Machine-learning estimates, not calculations

crystal & space group & case & functional & remark & result \\
\hline
β-Ga2O3 & C2/m & O on the Ga sublattice adjacent to the O-on-Ga substitution & estimated HSE06 & shallow levels aren't counted & energy of the -1/-2 transition above the valence band top 3.22 eV \\
m-HfO2 & - & Ca on Hf's site next to Re on Hf's site & ML-HSE06 & shallow levels aren't counted & -1/-2 thermodynamic level (from VBM) 4.2 eV \\